At the ML-HSE06 level, a (100) slab of monoclinic bismuth iridium sulfide (Bi3IrS6) [No. 11] (from the bulk band edges) shows an ionization energy of 5.05 eV.

According to ML-r²SCAN, a (101) slab of tetragonal radium dysprosium palladium oxide (RaDy2PdO5) [No. 127] (from the bulk band edges) (remark: 4f levels left out) has an ionization energy of 4.26 eV.

According to ML-HSE06, a (001)-oriented monoclinic Ag2CdGeTe2S2 surface [No. 5] (from the bulk band edges) has an ionization energy of 5.55 eV.

According to ML-r²SCAN, a (100)-oriented monoclinic Cd2SiO4 surface [No. 4] (from the bulk band edges) has an ionization energy of 6.64 eV.

At the ML-HSE06 level, a (201) slab of orthorhombic strontium indium arsenide (Sr3InAs3) [No. 64] (from the bulk band edges) shows an ionization energy of 3.63 eV.

According to ML-HSE06, a (100) slab of monoclinic beryllium titanium oxide (Be2Ti3O8) [No. 12] (from the bulk band edges) has an ionization energy of 8.05 eV.

According to ML-HSE06, a (11-20) slab of hexagonal yttrium aluminum oxide (YAlO3) [No. 185] (from the bulk band edges) has an ionization energy of 6.74 eV.

At the ML-HSE06 level, a (123) slab of orthorhombic cesium silver tantalum sulfide (Cs2AgTaS4) [No. 70] (from the bulk band edges) shows an ionization energy of 5.59 eV.

At the ML-HSE06 level, the (01-1) surface of KFeGe3O8 [P-1] (from the bulk band edges) shows an ionization energy of 8.24 eV.

At the ML-HSE06 level, a (101)-oriented monoclinic Rb3BiICl7 surface [No. 5] (from the bulk band edges) shows an ionization energy of 6.74 eV.

At the ML-HSE06 level, the (331) surface of Li2S [Fm-3m] (from the bulk band edges) shows an ionization energy of 5.73 eV.

According to ML-r2SCAN+U, a (110) slab of monoclinic gallium chromium fluoride (GaCrF4) [No. 15] (from the bulk band edges) has an ionization energy of 5.56 eV.

At the ML-HSE06 level, the (01-1) surface of Ga12O17 [P-1] (from the bulk band edges) shows an ionization energy of 7.51 eV.

At the ML-r²SCAN level, a (001)-oriented orthorhombic Ca2Sn surface (from the bulk band edges) shows an ionization energy of 2.70 eV.

According to ML-HSE06, a (111)-oriented tetragonal ordered Ba2.5Ca2.5Ge2N6 surface [No. 141] (from the bulk band edges) has an ionization energy of 2.80 eV.

According to ML-HSE06, a (100) slab of monoclinic magnesium zirconium oxide (MgZr2O5) [No. 15] (from the bulk band edges) has an ionization energy of 7.32 eV.

According to ML-HSE06, the (310) surface of Be3P4 [C2221] (from the bulk band edges) has an ionization energy of 5.70 eV.

At the ML-HSE06 level, a (11-24)-oriented hexagonal Ba2SbNbO6 surface [No. 194] (from the bulk band edges) shows an ionization energy of 4.68 eV.

According to ML-r²SCAN, a (211)-oriented tetragonal LaMg2ZnAsO7 surface [No. 88] (from the bulk band edges) has an ionization energy of 6.42 eV.

At the ML-HSE06 level, a (100) slab of tetragonal strontium zirconium oxide (SrZrO3) [No. 140] (from the bulk band edges) shows an ionization energy of 7.06 eV.

According to ML-r²SCAN, a (331)-oriented cubic CdGe2O6 surface [No. 225] (from the bulk band edges) has an ionization energy of 7.38 eV.

At the ML-HSE06 level, a (11-1) slab of monoclinic manganese gallium aluminum sulfide (MnGa2AlS6) [No. 15] (from the bulk band edges) shows an ionization energy of 6.69 eV.

According to ML-r²SCAN, a (10-14)-oriented rhombohedral intermetallic Rb5InPb8 surface [No. 166] (from the bulk band edges) has an ionization energy of 2.49 eV.

At the ML-r2SCAN+rVV10 level, a (101) slab of orthorhombic bismuth yttrium telluride (BiYTe3) [No. 62] (from the bulk band edges) shows an ionization energy of 5.19 eV.

According to ML-r2SCAN+rVV10, the (11-20) surface of LiMg3AgS7 [R-3m] (from the bulk band edges) has an ionization energy of 5.34 eV.

At the ML-r2SCAN+U level, the (10-12) surface of MnTa2S6 [P-31m] (from the bulk band edges) shows an ionization energy of 5.96 eV.

According to ML-r²SCAN, a (301) slab of orthorhombic yttrium rhodium oxide (YRhO3) [No. 62] (from the bulk band edges) has an ionization energy of 5.13 eV.

According to ML-r²SCAN, a (001)-oriented orthorhombic ordered Li2Sr0.5Ca0.5SiO4 surface [No. 57] (from the bulk band edges) has an ionization energy of 5.57 eV.

According to ML-HSE06, a (11-1) slab of monoclinic sodium iron oxide (Na4Fe2O5) [No. 15] (from the bulk band edges) has an ionization energy of 4.90 eV.

At the ML-HSE06 level, a (100) slab of orthorhombic magnesium copper phosphide (MgCuP) [No. 62] (from the bulk band edges) shows an ionization energy of 2.67 eV.

At the ML-HSE06 level, a (110) slab of monoclinic mercury rhodium fluoride (HgRhF5) [No. 15] (from the bulk band edges) shows an ionization energy of 8.56 eV.

According to ML-HSE06, a (-221)-oriented triclinic ZnScGaZrN4 surface [No. 1] (from the bulk band edges) has an ionization energy of 5.02 eV.